Crystal, Symmetry, Method, ρ0λ along the best axis [×10⁻¹⁶ Ω m²]
Ta₄TiGe, I422, ML-r2SCAN meta-GGA, 14.5
LaIrZnSi2, I-4m2, ML-r2SCAN meta-GGA, 15.4
Y₂Ni₄Ag₅, Fmmm, ML-r2SCAN meta-GGA, 14.3
Ce₆O₅Sb, C2/m, ML-r2SCAN+rVV10, 25.2
Hf₃Fe₂Co, P4/mmm, ML-r2SCAN meta-GGA, 13.7
Zr₅PdAg₄, P4/mmm, ML-r2SCAN meta-GGA, 9.8
CaPd₂Ga₂, Cmcm, ML-r2SCAN meta-GGA, 12.5
Sr₃Mg₂Ti₃Ag₈Rh₂, P2₁/m, ML-r2SCAN meta-GGA, 19.4
Ba₁₀Si₂Ag₂PtAu₂, P1, ML-r2SCAN meta-GGA, 61.3
Cs₂Ca₂Ni₃C₅, C2/m, ML-r2SCAN meta-GGA, 25.0
Ni₇Pt₃, C2/m, ML-r2SCAN meta-GGA, 6.9
Ba₈MgSm₅, I-4, ML-r2SCAN meta-GGA, 53.3
Y3RhPt2In2Sn, Amm2, ML-r2SCAN meta-GGA, 10.5
Mn₃Cr₃P₂, P-6m2, ML-r2SCAN meta-GGA, 17.4
Y7Sc2Al2Si2Ni7, Amm2, ML-r2SCAN meta-GGA, 12.5
KCu₂Se₃, Cc, ML-r2SCAN meta-GGA, 21.0
Sc₂B₂N, R-3m, ML-r2SCAN meta-GGA, 12.9
BaGe₈Mo₉Rh₃, P6/mmm, ML-r2SCAN meta-GGA, 16.6
Sr₂Ni₅Si₄, Fmmm, ML-r2SCAN meta-GGA, 10.7
YPt₄Al₃, R-3m, ML-r2SCAN meta-GGA, 14.9
La₂GeAl₂, C2/m, ML-r2SCAN meta-GGA, 22.8
BaCa₂LaPd, P4/mmm, ML-r2SCAN meta-GGA, 25.0
Cs₄Si₂H, P4/mmm, ML-r2SCAN meta-GGA, 61.6
Sc₄Ge₂F, I4/mmm, ML-r2SCAN meta-GGA, 19.5
NiAuZn4, C2/m, ML-r2SCAN meta-GGA, 8.3
SrTe₄IrRh₃, P4₂/n, ML-r2SCAN meta-GGA, 27.5
Pd5AgP, Cmmm, ML-r2SCAN meta-GGA, 13.2
Ti2CrCo6Ir3, R3m, ML-r2SCAN meta-GGA, 15.5
NbCuGe, P-6m2, ML-r2SCAN meta-GGA, 61.3
Sc₃Au₄, R-3, ML-r2SCAN meta-GGA, 19.3
Pd7Pt2Al2, Imm2, ML-r2SCAN meta-GGA, 12.0
Zr2Si, I4/mcm, ML-r2SCAN meta-GGA, 12.4